Estimates, from a fitted model

# ML-estimated electrical resistivity [μΩ cm]; ML-estimated formation enthalpy [eV per atom]; ML-estimated average volume per atom [Å³]
Al2CMo2, 89, -0.29, 13.43
LaIn0.3B5.57, 12.2, -0.52, 10.78
cubic Bi2Co (No. 205), 90, 0.09, 22.5
YAg0.15Cu0.85As2, 50, -0.87, 18.99
Pr0.95Ce0.05Fe4As12, 317, -0.39, 16.88
tetragonal Ir2Al8S (No. 136), 123, -0.67, 16.19
O3Ru, 116, -0.81, 11.71
CeV6Sn6, 155, -0.29, 18.91
GdS2Sn, 56, -1.53, 24.3
PtRhO2, 8.1, -0.68, 11.84
ScV6In6, 72, -0.15, 17.87
Hf4Pt2O (Fd-3m), 308, -1.53, 16.85
Mo0.83Ta0.17, 6.5, -0.10, 15.88
CuFe12Pt3, 38.1, -0.09, 13.14
CeB2Pt2N, 84, -0.90, 13.08
CaFe2As0.29P1.71, 116, -0.82, 15.10
Ba2MgPb, 186, -0.52, 38.5
Yb3Pr2B4Ir4, 102, -0.71, 17.07
YbCoSi3, 56, -0.59, 15.49
cubic Sr3Ir4Ge13 (No. 223), 207, -0.47, 19.69
Zr3Sb, 162, -0.63, 22.4
Os0.8Fe0.2, 14.8, 0.02, 13.58
YbRu2Si2, 63, -0.82, 16.16
Y3B, 97, -0.28, 25.4